{"compound": "Tl3Ga3TeSe5Cl6", "space_group": "P-1, No. 2", "method": "ML-hybrid DFT (HSE06)", "ΔEf [eV atom⁻¹]": -0.8}
{"compound": "CsSb3O8", "space_group": "P4/m", "method": "ML-DFT (r2SCAN)", "ΔEf [eV atom⁻¹]": -1.6}